Estimates for ideal, clean interfaces

## Na(111) [Im-3m] on top of CoSi(111) [P213]
ML-r2SCAN+rVV10 results
work of separation: 1.67 J/m2

## ZrNi3(0001) [P63/mmc] on top of LaRu2(111) [Fd-3m]
ML-r2SCAN+rVV10 results
work of separation: 3.44 J/m2

## Fm-3m HfC(100) on P6/mmm NbAu2(11-20)
ML-r2SCAN+rVV10 results
work of separation: 2.65 J/m2

## NbPd3(001) [I4/mmm] on top of NdSe(100) [Fm-3m]
ML-r2SCAN+rVV10 results
work of separation: 2.3 J/m2